Surrogate-model predictions

According to estimated r2SCAN, N migration by the interstitial mechanism in Ga2O3 in C2/m (β-phase, charge +5) has a migration barrier of 1.78 eV.
At the ML-estimated r2SCAN level, Al-vacancy-assisted migration of Al-site Zr in aluminium arsenide (AlAs) in F$\bar{4}$3m (zinc-blende, doubly negative) shows a migration barrier of 1.95 eV.
According to estimated r2SCAN, Mo migration by the interstitial mechanism in SnO2 in P42/mnm (rutile, charge +4) has a migration barrier of 1.41 eV.
At the ML-estimated r2SCAN level, Zn-vacancy-assisted migration of Zn-site In in zinc(II) selenide (ZnSe) in F$\bar{4}$3m (zinc-blende, singly negative) shows a migration barrier of 1.49 eV.
According to ML-estimated HSE06, Zn migration by the interstitial mechanism in GaN in P63mc (wurtzite, charge 0) has a migration barrier of 0.7 eV.
According to ML-predicted r2SCAN, Ti-vacancy-assisted migration of Ti-site Sr in titanium disilicide (TiSi$_{2}$) in Fddd (C54) has a migration barrier of 3.67 eV.
According to ML-estimated r2SCAN, diffusion of interstitial Pd in elemental silicon (Si) in Fd$\bar{3}$m (diamond-cubic, singly positive) has a migration barrier of 0.25 eV.
At the ML-predicted HSE06 level, diffusion of interstitial Fe in aluminium oxide (Al$_{2}$O$_{3}$) in R$\bar{3}$c (corundum, net charge +4) shows a migration barrier of 4.06 eV.
At the ML-predicted HSE06 level, diffusion of interstitial Ge in boron nitride (BN) in F$\bar{4}$3m (zinc-blende, net charge 0) shows a migration barrier of 1.84 eV.
At the ML-r2SCAN level, Te-vacancy-assisted migration of Te-site S in cadmium(II) telluride (CdTe) in F$\bar{4}$3m (zinc-blende, doubly negative) shows a migration barrier of 1.82 eV.
According to ML-predicted r2SCAN, Cr migration by the interstitial mechanism in GeO2 in P3121 (α-quartz, charge +4) has a migration barrier of 1.09 eV.
At the ML-predicted r2SCAN level, Sn migration by the vacancy mechanism in SiC in P63mc (4H, on C's site, paired with a vacancy of C, charge +2) shows a migration barrier of 5.81 eV.